Surrogate-model predictions

When P-6m2 NbN(10-11) on P-3m1 Sb2Te(0001) is calculated with ML-r2SCAN+rVV10, the work of separation is 1.78 J m-2.